Surrogate-model predictions for materials that may not exist.

compound & space group & functional & result \\
\hline
Ta6Sn9Bi12Pd13 & Fmmm & ML-r2SCAN+rVV10 & E_coh 4.45 eV/atom \\
C1 Cu2 N2 Sc2 & C2/m & ML-r2SCAN & elastic stiffness C13 95 GPa \\
La5AgSn2 & I4/mmm & ML-r2SCAN & −ε_1/ε_2 at 633 nm 0.32 \\
Mn1 Os1 Si2 & P21/m & ML-r2SCAN & net magnetic moment μ 0.001 μ_B/atom \\
Cd2 Hg2 La4 Nb3 V3 & C2 & ML-r2SCAN & bulk resistivity × electron mean free path 31.0 ×10⁻¹⁶ Ω m² \\
Na1 O4 Ti5 & R-3m & ML-r2SCAN+rVV10 & E_coh 6.04 eV/atom \\
Na1 S4 Sc11 Se1 & Cmmm & ML-r2SCAN & Debye temp. (from avg. phonon frequency) 387 K \\
Ge1 Rh5 Y6 & Fdd2 & ML-r2SCAN & ħω_p,min 2.03 eV \\